Surrogate-model predictions

Within ML-estimated r2SCAN+rVV10, P63/mmc Ti3Al(10-10) on Immm K2PtS2(011) (remark: this method failed a lab check: work of separation) is found to have a work of separation W_sep of 1.34 J m⁻².

Within ML-estimated r2SCAN+rVV10, Pb(001) on Sr-ended SrSnO3(010) (orthorhombic perovskite structure) (remark: this method failed a lab check: a work of adhesion's change between two substrates) is found to have a work of separation W_sep of 0.48 J m⁻².

Within ML-estimated r2SCAN+rVV10, rhombohedral Y2C (0001) on cubic ScPd3 (111) is found to have a work of separation W_sep of 3.08 J m⁻².

cubic LaSn3 (100) on L10 MnPt (101) was studied in ML-estimated r2SCAN+rVV10, where its work of separation W_sep equals 2.34 J m⁻².

Within ML-estimated r2SCAN+rVV10, P42/n Nb3Si(110) on Pca21 ZrO2(110) (remark: this method failed a lab check: work of separation) is found to have a work of separation W_sep of 2.57 J m⁻².

Within ML-estimated r2SCAN+rVV10, orthorhombic Ag3PSe4 (010) on InSe (0001) [P6_3/mmc] is found to have a work of separation W_sep of 0.25 J m⁻².

Within ML-estimated r2SCAN+rVV10, orthorhombic LaYO3 (100) on orthorhombic SrHfO3 (010) is found to have a work of separation W_sep of 1.56 J m⁻².

Within ML-estimated r2SCAN+rVV10, TaN (10-11) [P-6m2] on kagome CoSn (20-21) is found to have a work of separation W_sep of 3.41 J m⁻².

Within ML-estimated r2SCAN+rVV10, cubic TiPtGe (100) on orthorhombic SiSe2 (010) is found to have a work of separation W_sep of 1.21 J m⁻².

orthorhombic GeF2 (100) on rhombohedral RbTmO2 (10-14) was studied in ML-estimated r2SCAN+rVV10, where its work of separation W_sep equals 0.95 J m⁻².

Within ML-estimated r2SCAN+rVV10, orthorhombic Hf3AlN (001) on bcc V (110) is found to have a work of separation W_sep of 4.01 J m⁻².

Within ML-estimated r2SCAN+rVV10, cubic BaSnO3 (100) on perovskite KMgH3 (110) is found to have a work of separation W_sep of 1.27 J m⁻².